Estimated by a model fitted to DFT

We ran estimated HSE06 on the +3 state of the interstitial Al atom in ZrO2 (monoclinic) and found that its kinetic barrier to long-range diffusion is 2.25 eV.